Estimated by a model fitted to DFT

estimated r2SCAN+rVV10 predicts that Fm-3m AgCl(100) on R-3 SbI3(0001) has a work of separation of 0.4 J/m².

estimated r2SCAN+rVV10 predicts that the LaTe (100) (Fm-3m)/ZrW2 (111) (Fd-3m) interface has a work of separation of 2.3 J/m².

estimated r2SCAN+rVV10 gives the Sb2Te (0001) (P-3m1)/Ta2Si (112) (I4/mcm) interface a work of separation of 2.3 J/m².

estimated r2SCAN+rVV10 gives the MnGa (001) (P4/mmm)/RbHoS2 (0001) (R-3m) interface (remark: this method failed a lab check: work of separation) a work of separation of 0.2 J/m².

estimated r2SCAN+rVV10 predicts that I4/mmm OsAl2(101) on Fm-3m K2O(110) has a work of separation of 2.1 J/m².

estimated r2SCAN+rVV10 gives the YP (100) (Fm-3m)/SiSe2 (010) (Ibam) interface (remark: this method failed a lab check: work of separation) a work of separation of 0.4 J/m².

estimated r2SCAN+rVV10 predicts that the CrB4 (100) (Pnnm)/Ir (100) (Fm-3m) interface has a work of separation of 6.4 J/m².

estimated r2SCAN+rVV10 predicts that Au (001) deposited on SiO2 (100) (rutile type) (remark: this method failed a lab check: a work of adhesion's change between two substrates) has a work of separation of 0.4 J/m².

estimated r2SCAN+rVV10 gives I4/mmm Ba4Sb2O(001) on Cmcm InPO4(011) a work of separation of 1.2 J/m².

estimated r2SCAN+rVV10 predicts that the CaHBr (001) (P4/nmm)/NaCl (100) (Fm-3m) interface has a work of separation of 0.3 J/m².

estimated r2SCAN+rVV10 gives the MgAl2O4 (111) (Fd-3m)/NaBiO3 (0001) (R-3) interface a work of separation of 2.3 J/m².

estimated r2SCAN+rVV10 predicts that the Mg3P2 (110) (Ia-3)/AgGaS2 (101) (I-42d) interface has a work of separation of 1.2 J/m².

estimated r2SCAN+rVV10 gives the Sc3InN (110) (Pm-3m)/HfSiO4 (101) (I41/amd) interface (remark: this method failed a lab check: work of separation) a work of separation of 2.4 J/m².

estimated r2SCAN+rVV10 gives the Ca2Ge (100) (Pnma)/BaCl2 (100) (Pnma) interface a work of separation of 0.6 J/m².

estimated r2SCAN+rVV10 predicts that the TaAs (101) (I41md)/NbIr (100) (P4/mmm) interface has a work of separation of 3.9 J/m².

estimated r2SCAN+rVV10 predicts that Zn (0001) deposited on SiO2 (001) (α-cristobalite type) (remark: this method failed a lab check: a work of adhesion's change between two substrates) has a work of separation of 1.1 J/m².

estimated r2SCAN+rVV10 predicts that the SiGe (110) (F-43m)/Bi2Te2Se (0001) (R-3m) interface has a work of separation of 0.4 J/m².

estimated r2SCAN+rVV10 predicts that the NbTe4 (110) (P4/mcc)/Ca3PN (110) (Pm-3m) interface (remark: this method failed a lab check: work of separation) has a work of separation of 0.8 J/m².

estimated r2SCAN+rVV10 predicts that CoAl (110) deposited on In2O3 (0001) (corundum type) (remark: this method failed a lab check: a work of adhesion's change between two substrates) has a work of separation of 1.8 J/m².

estimated r2SCAN+rVV10 predicts that P4/mbm Ta3B2(100) on I-42m V3S(110) has a work of separation of 4.8 J/m².

estimated r2SCAN+rVV10 gives the YSi (010) (Cmcm)/La (0001) (P63/mmc) interface a work of separation of 1.8 J/m².

estimated r2SCAN+rVV10 predicts that the Bi (0001) (R-3m)/Ti4O5 (101) (I4/m) interface has a work of separation of 1.6 J/m².

estimated r2SCAN+rVV10 gives P63/mmc Ta2GaC(0001) on P63/mcm Sc5Ge3(0001) a work of separation of 3.8 J/m².

estimated r2SCAN+rVV10 gives Ir (001) deposited on scheelite-type SrMoO4 (112) (remark: this method failed a lab check: a work of adhesion's change between two substrates) a work of separation of 1 J/m².

estimated r2SCAN+rVV10 gives the TaGe2 (10-10) (P6222)/Cu2GeSe3 (010) (Cc) interface (remark: this method failed a lab check: work of separation) a work of separation of 1.6 J/m².

estimated r2SCAN+rVV10 gives P63/mcm Ti5Si3(0001) on P-3m1 AgScSe2(10-10) (remark: this method failed a lab check: work of separation) a work of separation of 2.3 J/m².

estimated r2SCAN+rVV10 predicts that the Mo (110) (Im-3m)/RbF (100) (Fm-3m) interface (remark: this method failed a lab check: work of separation) has a work of separation of 0.3 J/m².

estimated r2SCAN+rVV10 predicts that the Zr3Te (100) (I-4)/Co2FeSi (100) (Fm-3m) interface has a work of separation of 3.7 J/m².

estimated r2SCAN+rVV10 predicts that the BeTe (110) (F-43m)/NdScO3 (001) (Pnma) interface has a work of separation of 1.7 J/m².

estimated r2SCAN+rVV10 gives the C (110) (Fd-3m)/RbH (100) (Fm-3m) interface a work of separation of 0.5 J/m².

estimated r2SCAN+rVV10 gives the NdPt2 (110) (Fd-3m)/MgPd (110) (Pm-3m) interface a work of separation of 2.6 J/m².

estimated r2SCAN+rVV10 gives Cr(110) on W5Si3(101) (W5Si3 structure) (remark: this method has passed no lab check, and failed one on pairs that react) a work of separation of 4 J/m².